FeMo6S8 (space group R-3), neutral Fe vacancy, Fe-rich / ML-r²SCAN / E_f (unrelaxed): 0.7 eV